Properties predicted by machine learning for materials that may not exist:

We ran ML-r²SCAN+U and HSE06 on Na$_{2}$HgCl$_{4}$ (space group Pbam) and found that its sum of infrared (IR) band intensities is 871 km/mol.

When beta-ZnB4O7 is calculated with ML-r²SCAN+U and HSE06, the sum of infrared (IR) band intensities is 11513 km/mol.

We ran ML-r²SCAN on laurionite-type Ba(OH)Cl and found that its sum of infrared (IR) band intensities is 1113 km/mol.

We ran ML-r²SCAN on Gd2MoPRhO9 (space group Cmcm) and found that its sum of infrared (IR) band intensities is 12964 km/mol.